Surrogate-model predictions

## zinc-blende CdTe, Y atom occupying a Cd site paired with a H interstitial
ML-HSE06 results
remark: shallow levels aren't counted
ε(+2/0) referenced to the valence band edge: 0.92 eV

## cubic BAs [F-43m], arsenic substituting for boron paired with germanium substituting for boron
surrogate HSE06 results
binding energy in the neutral charge state: 0.04 eV